Machine-learning estimates for real and hypothetical materials:

Calculations on triclinic BaV2(Al2O7)2(0 0 1) surface (space group P-1, #2) (from the bulk band edges) with ML-hybrid DFT (HSE06) yield an IP of 7.37 eV.
With ML-r2SCAN+rVV10, we obtain for monoclinic Sr2Se2P3(1 0 0) surface (space group C2/m, #12) (from the bulk band edges) an IP of 4.42 eV.
With ML-r2SCAN+U, we obtain for orthorhombic holmium ferrite(1 0 0) surface (space group Pnma, #62) (from the bulk band edges) (remark: 4f levels left out) an IP of 6.28 eV.
Calculations on monoclinic rubidium sodium silver phosphide RbNaAgP(0 0 1) surface (space group P2_1/m, #11) (from the bulk band edges) with ML-hybrid DFT (HSE06) yield an IP of 2.27 eV.
With ML-hybrid DFT (HSE06), we obtain for tetragonal manganese orthotitanate(1 0 0) surface (space group I-42m, #121) (from the bulk band edges) an IP of 6.64 eV.
Calculations on monoclinic K(NH3)2Br(1 0 1) surface (space group C2/c, #15) (from the bulk band edges) with ML-r2SCAN+rVV10 yield an IP of 5.92 eV.
Calculations on orthorhombic zinc orthogermanate(0 1 1) surface (space group Pbca, #61) (from the bulk band edges) with ML-hybrid DFT (HSE06) yield an IP of 8.22 eV.
With ML-r2SCAN+rVV10, we obtain for the (3 3 1) surface of cubic cesium hexabromotellurate(IV) (space group Fm-3m, #225) (from the bulk band edges) an IP of 6.33 eV.
With ML-hybrid DFT (HSE06), we obtain for the (100) surface of Na2BeGeSe4 (space group I-4) (from the bulk band edges) an IP of 6.50 eV.
Calculations on rhombohedral potassium chromium titanium oxide K3Cr3TiO8(0001) surface (space group R-3m, #166) (from the bulk band edges) with ML-DFT (r2SCAN) yield an IP of 1.91 eV.
Calculations on monoclinic CaY2S4O16(1 1 -1) surface (space group C2/c, #15) (from the bulk band edges) with ML-hybrid DFT (HSE06) yield an IP of 9.29 eV.
Calculations on rhombohedral yttrium bismuth oxide YBiO3(11-20) surface (space group R-3c, #167) (from the bulk band edges) with ML-DFT (r2SCAN) yield an IP of 5.47 eV.
Calculations on monoclinic barium sodium antimonide Ba2Na2Sb3(1 1 0) surface (space group C2/m, #12) (from the bulk band edges) with ML-hybrid DFT (HSE06) yield an IP of 3.12 eV.
Calculations on triclinic Ba4Ca2Si3S12(0 1 0) surface (space group P1, #1) (from the bulk band edges) with ML-r2SCAN+rVV10 yield an IP of 5.21 eV.
With ML-hybrid DFT (HSE06), we obtain for monoclinic BaMgMn2ZnF10(1 1 1) surface (space group Cc, #9) (from the bulk band edges) an IP of 6.77 eV.
With ML-r2SCAN+rVV10, we obtain for orthorhombic barium yttrium silver selenide BaYAgSe3(0 1 0) surface (space group Cmcm, #63) (from the bulk band edges) an IP of 2.91 eV.
With ML-r2SCAN+U, we obtain for monoclinic nickel hafnium oxide NiHf2O5(1 0 -1) surface (space group P2_1/c, #14) (from the bulk band edges) an IP of 6.14 eV.
With ML-DFT (r2SCAN), we obtain for the (001) surface of Sr2Li2TaCoReO9 (space group P-1) (from the bulk band edges) an IP of 2.74 eV.
Calculations on the (010) surface of Ba2SiS2Se2 (space group P21/m) (from the bulk band edges) with ML-r2SCAN+rVV10 yield an IP of 5.71 eV.
With ML-hybrid DFT (HSE06), we obtain for the (511) surface of Ba4CrTaO8 (space group Cmmm) (from the bulk band edges) an IP of 4.07 eV.
Calculations on the (100) surface of LiNb3O8 (space group P21/m) (from the bulk band edges) with ML-DFT (r2SCAN) yield an IP of 7.99 eV.
Calculations on monoclinic mercury titanate(1 0 -1) surface (space group C2/c, #15) (from the bulk band edges) with ML-hybrid DFT (HSE06) yield an IP of 7.83 eV.
Calculations on orthorhombic Cs2MnGeO4(1 1 0) surface (space group Pmn2_1, #31) (from the bulk band edges) with ML-r2SCAN+U yield an IP of 2.61 eV.
With ML-hybrid DFT (HSE06), we obtain for tetragonal ZnIn2GeAs4(1 0 1) surface (space group I-42m, #121) (from the bulk band edges) an IP of 5.05 eV.
Calculations on the (11-23) surface of ZrP2Se6 (space group R3) (from the bulk band edges) with ML-r2SCAN+rVV10 yield an IP of 6.08 eV.
Calculations on the (001) surface of Ag2MgPuS4 (space group P-42m) (from the bulk band edges) with ML-hybrid DFT (HSE06) yield an IP of 5.73 eV.
Calculations on orthorhombic thulium indium oxide TmInO3(0 0 1) surface (space group Pnma, #62) (from the bulk band edges) with ML-hybrid DFT (HSE06) (remark: 4f levels left out) yield an IP of 6.43 eV.
Calculations on cubic barium manganese fluoride BaMnF6(1 0 0) surface (space group Fm-3m, #225) (from the bulk band edges) with ML-hybrid DFT (HSE06) yield an IP of 10.43 eV.
With ML-DFT (r2SCAN), we obtain for monoclinic calcium gallium oxide CaGa4O7(1 0 0) surface (space group C2/c, #15) (from the bulk band edges) an IP of 6.96 eV.
Calculations on the (10-2) surface of MnGa2S4 (space group C2/c) (from the bulk band edges) with ML-hybrid DFT (HSE06) yield an IP of 6.49 eV.
Calculations on the (0 0 1) surface of orthorhombic Rb2MoO2(BO3) (space group Cmcm, #63) (from the bulk band edges) with ML-r2SCAN+U yield an IP of 3.57 eV.
Calculations on the (10-1) surface of P2OS2 (space group P-1) (from the bulk band edges) with ML-r2SCAN+rVV10 yield an IP of 6.01 eV.